Estimated by a model fitted to DFT

NbC(100)/NiB(010) interface by ML-estimated r2SCAN+rVV10 -> work of separation 2.32 J/m²
MnBi(10-10)/FeSi(110) interface by ML-estimated r2SCAN+rVV10 (remark: this method failed a lab check: work of separation) -> work of separation 2.3 J/m²
δ-NbN(100)/CaGa$_2$As$_2$(11-20) interface by ML-estimated r2SCAN+rVV10 (remark: this method failed a lab check: work of separation) -> work of separation 1.2 J/m²
VN(110) covered by Ca(111) by ML-estimated r2SCAN+rVV10 (remark: this method has passed no lab check, and failed one on pairs that react) -> work of separation 2.64 J/m²
V(110)/Nb$_3$Pt(110) interface by ML-estimated r2SCAN+rVV10 -> work of separation 4.92 J/m²
Cmcm YGe(001) on P-3m1 MgAl2C2(10-11) by ML-estimated r2SCAN+rVV10 (remark: this method failed a lab check: work of separation) -> work of separation 1.23 J/m²
Ti$_2$AlN(10-10)/NbB$_2$(10-11) interface by ML-estimated r2SCAN+rVV10 -> work of separation 1.91 J/m²
ScB$_{12}$(110)/RbSmS$_2$(10-14) interface by ML-estimated r2SCAN+rVV10 (remark: this method failed a lab check: work of separation) -> work of separation 1.41 J/m²
Y$_2$C(0001)/MoO$_3$(100) interface by ML-estimated r2SCAN+rVV10 (remark: this method failed a lab check: work of separation) -> work of separation 4.13 J/m²
NiAs(10-11)/ZrRu(100) interface by ML-estimated r2SCAN+rVV10 -> work of separation 3.84 J/m²
WSi$_2$(110) covered by V(110) by ML-estimated r2SCAN+rVV10 (remark: this method has passed no lab check, and failed one on pairs that react) -> work of separation 5.04 J/m²
Cu$_2$SnTe$_3$(010)/tetragonal HfO$_2$(001) interface by ML-estimated r2SCAN+rVV10 (remark: this method failed a lab check: work of separation) -> work of separation 0.28 J/m²
HoRh(100)/Zr$_3$GeO$_8$(001) interface by ML-estimated r2SCAN+rVV10 (remark: this method failed a lab check: work of separation) -> work of separation 3.06 J/m²
I-42m Cu2ZnGeSe4(101) on R-3m NaTmS2(0001) by ML-estimated r2SCAN+rVV10 -> work of separation 0.44 J/m²
NaF(100)/GeF$_2$(011) interface by ML-estimated r2SCAN+rVV10 -> work of separation 0.38 J/m²
WSi$_2$(110)/K$_3$As(10-10) interface by ML-estimated r2SCAN+rVV10 (remark: this method failed a lab check: work of separation) -> work of separation 0.97 J/m²
P2/c InNbO4(010) on I4/mmm Ba2HfS4(001) by ML-estimated r2SCAN+rVV10 -> work of separation 1.31 J/m²
tetragonal GeO$_2$(100)/ScTaO$_4$(110) interface by ML-estimated r2SCAN+rVV10 -> work of separation 1.51 J/m²
Sr$_2$Ru$_3$O$_{10}$(10-1)/Cu$_2$CdSnS$_4$(001) interface by ML-estimated r2SCAN+rVV10 (remark: this method failed a lab check: work of separation) -> work of separation 0.79 J/m²
VIr$_3$(111)/Co$_2$Si(001) interface by ML-estimated r2SCAN+rVV10 -> work of separation 4.8 J/m²
Nb$_2$C(100)/Sc$_5$Si$_3$(0001) interface by ML-estimated r2SCAN+rVV10 -> work of separation 3.47 J/m²
Al-terminated AlB$_2$(0001) covered by Zr(0001) by ML-estimated r2SCAN+rVV10 (remark: this method has passed no lab check, and failed one on pairs that react) -> work of separation 3.77 J/m²
TiC(110) covered by Na(110) by ML-estimated r2SCAN+rVV10 (remark: this method has passed no lab check, and failed one on pairs that react) -> work of separation 1.48 J/m²
Fm-3m CoSi2(111) on Fm-3m ZrO2(111) by ML-estimated r2SCAN+rVV10 (remark: this method failed a lab check: work of separation) -> work of separation 1.78 J/m²
Ti$_5$Al$_2$C$_3$(0001)/Ba$_3$GeO(010) interface by ML-estimated r2SCAN+rVV10 (remark: this method failed a lab check: work of separation) -> work of separation 1.49 J/m²
Imma BaAg2(011) on Pm-3n Cr3Si(110) by ML-estimated r2SCAN+rVV10 -> work of separation 2.24 J/m²
Au(110)/ScNiSb(110) interface by ML-estimated r2SCAN+rVV10 (remark: this method failed a lab check: work of separation) -> work of separation 2.55 J/m²
Pm-3m TbHg(111) on P63/mmc ZrNi3(0001) by ML-estimated r2SCAN+rVV10 -> work of separation 3.17 J/m²
NbC(110) covered by Pb(111) by ML-estimated r2SCAN+rVV10 (remark: this method has passed no lab check, and failed one on pairs that react) -> work of separation 1.96 J/m²
Cmcm SrSn(111) on P6/mmm ThNi2(10-11) by ML-estimated r2SCAN+rVV10 -> work of separation 1.57 J/m²
Rb$_2$TeCl$_6$(111)/Sb$_2$Te$_2$Se(0001) interface by ML-estimated r2SCAN+rVV10 -> work of separation 0.23 J/m²
P-31m BaSb2O6(10-12) on I-42d CaGeN2(001) by ML-estimated r2SCAN+rVV10 -> work of separation 2.2 J/m²